Properties predicted by machine learning (not simulated directly).

When the potassium chloride (100) [Fm-3m]/chromia(10-11) [R-3c] interface is calculated with ML-r²SCAN+rVV10, the shortest interatomic distance across the interface is 2.5 Å.
When the ruthenium aluminide (111) [Pm-3m]/niobium diselenide (0001) [P63/mmc] interface, lattice match 2 is calculated with ML-r²SCAN+rVV10, the shortest interatomic distance across the interface is 2.4 Å.
When Fm-3m NaCl(110) on I4/mmm TiGa3(112) is calculated with ML-r²SCAN+rVV10, the shortest interatomic distance across the interface is 2.6 Å.
We ran ML-r²SCAN+rVV10 on the gold(100) [Fm-3m]/tin dioxide (100) [P42/mnm] interface and found that its shortest interatomic distance across the interface is 2.3 Å.
When the V3Sn(111) [Pm-3n]/Ca4P2O(001) [I4/mmm] interface, lattice match 2 is calculated with ML-r²SCAN+rVV10, the shortest interatomic distance across the interface is 2.5 Å.
We ran ML-r²SCAN+rVV10 on the Cu3Au(110) [Pm-3m]/silica(001) [I-42d] interface and found that its shortest interatomic distance across the interface is 1.9 Å.
We ran ML-r²SCAN+rVV10 on P63/mmc GaSe(0001) on Pa-3 MgSe2(100) and found that its shortest interatomic distance across the interface is 3.5 Å.
When the lithium hydroxide (001) [P4/nmm]/lutetium titanate (100) [Fd-3m] interface is calculated with ML-r²SCAN+rVV10, the shortest interatomic distance across the interface is 1.5 Å.
When the nickel monosilicide (001) [Pnma]/Nb3Pt(111) [Pm-3n] interface is calculated with ML-r²SCAN+rVV10, the shortest interatomic distance across the interface is 2.4 Å.
We ran ML-r²SCAN+rVV10 on the titanium monoboride (101) [Pnma]/zinc silicon nitride (010) [Pna21] interface and found that its shortest interatomic distance across the interface is 1.8 Å.
When the lanthanum oxytelluride (103) [I4/mmm]/scandium niobate (110) [P2/c] interface is calculated with ML-r²SCAN+rVV10, the shortest interatomic distance across the interface is 2.0 Å.
When Fd-3m Ge(111) on C2/c BiVO4(010) is calculated with ML-r²SCAN+rVV10, the shortest interatomic distance across the interface is 1.9 Å.